Surrogate-model predictions

When CuInS2(101) with a Nb5Se4(100) overlayer is calculated with ML-r2SCAN+rVV10 (remark: this method failed a lab check: work of separation), the interfacial work of separation is 0.6 J/m^2.

We ran ML-r2SCAN+rVV10 on Ni3Si(100) with a Bi2Ir2O7(100) overlayer and found that its interfacial work of separation is 2.1 J/m^2.

We ran ML-r2SCAN+rVV10 on Ba2HfS4(001) with a trigonal GeO2(01-11) overlayer and found that its interfacial work of separation is 1.3 J/m^2.

We ran ML-r2SCAN+rVV10 on KPrS2(0001) with a WSi2(001) overlayer (remark: this method failed a lab check: work of separation) and found that its interfacial work of separation is 0.3 J/m^2.

When Pm-3m SrMg(110) on P63/mmc Hf(10-10) is calculated with ML-r2SCAN+rVV10, the interfacial work of separation is 1.9 J/m^2.

When a film of Al(001) on wurtzite-type BeO(10−10) is calculated with ML-r2SCAN+rVV10 (remark: this method failed a lab check: a work of adhesion's change between two substrates), the interfacial work of separation is 0.4 J/m^2.

We ran ML-r2SCAN+rVV10 on Ba2SnO4(001) with a NbIr(101) overlayer (remark: this method failed a lab check: work of separation) and found that its interfacial work of separation is 1.4 J/m^2.

When P63/mmc Ti2AlN(0001) on P63/mmc GaS(0001) is calculated with ML-r2SCAN+rVV10 (remark: this method failed a lab check: work of separation), the interfacial work of separation is 1.8 J/m^2.

We ran ML-r2SCAN+rVV10 on Fd-3m ZrW2(111) on Pm-3m TmIn3(100) and found that its interfacial work of separation is 3.7 J/m^2.

We ran ML-r2SCAN+rVV10 on Pb(100) with an YSi(010) overlayer and found that its interfacial work of separation is 1.4 J/m^2.

We ran ML-r2SCAN+rVV10 on YVO4(100) with an Y2GeO5(20-1) overlayer and found that its interfacial work of separation is 1.1 J/m^2.

When HfGe2(010) with a NiSb(10-11) overlayer is calculated with ML-r2SCAN+rVV10, the interfacial work of separation is 2.7 J/m^2.